{"formula": "a-Mg₀.₆Sn₀.₄O₁.₂₄Br₀.₃₁/GaN", "xc": "ML-r2SCAN with hybrid band edges", "remark": "a learned potential made the glass; this method failed a lab check", "conduction band offset (barrier for electrons) [eV]": -0.34}
{"formula": "a-Ca₀.₆Ta₀.₄O₁.₆/4H-SiC", "xc": "ML-r2SCAN with hybrid band edges", "remark": "a learned potential made the glass; this method failed a lab check", "conduction band offset (barrier for electrons) [eV]": 0.16}